Estimates for ideal, clean interfaces

Q: What does ML-predicted r²SCAN+rVV10 give for the LaB₆(111)/YPt₃(111) interface?
A: The work of separation is 3.9 J/m^2.

Q: What does ML-predicted r²SCAN+rVV10 give for I4/mmm ZrH2(101) on Pm-3m PdCu3(100)?
A: The work of separation is 2.7 J/m^2.